| formula | space group | functional | RI at 589 nm (polarization ⊥ c) |
|---|---|---|---|
| Cs2LiCrF6 | P-3m1 | ML-r²SCAN+U shifted to the HSE06 gap | 1.51 |
| YSbO3 | R3m | ML-r²SCAN shifted to the HSE06 gap + SOC | 2.01 |
| Ca3La2WO9 | P-3m1 | ML-r²SCAN shifted to the HSE06 gap | 2.07 |
| NaCrO2 | R-3m | ML-r²SCAN+U shifted to the HSE06 gap | 2.02 |